Machine-learning estimates, not calculations

monoclinic HfO2, Na at a Hf site paired with Te on the O site by ML-HSE06 → binding energy of the complex formed via Na_Hf(-3) + Te_O(+2) → Na_Hf–Te_O(-1) 3.05 eV
quartz (SiO2) (P3221), nearest-neighbor pair of the Si vacancy and an O atom occupying a Si site by ML-HSE06 → binding energy (attraction positive) for O_Si(-2) + v_Si(-2) → O_Si–v_Si(-4) 1.11 eV
α-Al2O3, complex of F occupying one O site and the Ta_Al substitutional defect at nearest-neighbour separation by surrogate HSE06 → Fermi-level-dependent binding energy at mid-gap -0.98 eV
wurtzite GaN (P63mc), As-on-N substitution and Y substituting for Ga on neighbouring sites by ML-estimated HSE06 → charge-conserving binding energy for As_N(0) + Y_Ga(0) → As_N–Y_Ga(0) -0.37 eV
3C-SiC, N_C-O_i pair by estimated HSE06 → binding energy at E_F = the valence band's top -0.04 eV
crystalline InGaZnO4, with Ga and Zn ordered in rows, Zr on the Zn site paired with a Ga vacancy by ML-predicted HSE06 → neutral binding energy 4.6 eV
monoclinic ZrO2, nearest-neighbour configuration of substitutional Cl on the O site and In on the Zr sublattice by surrogate HSE06 → binding energy (positive if they attract) (Fermi level at the conduction band's bottom) 0.9 eV
monoclinic Ga2O3, one W atom in place of a host Ga atom and one Mn atom in place of a host Ga atom on neighbouring sites by ML-predicted HSE06 → energy gain upon Mn_Ga(0) + W_Ga(+3) → Mn_Ga–W_Ga(+3) 0.14 eV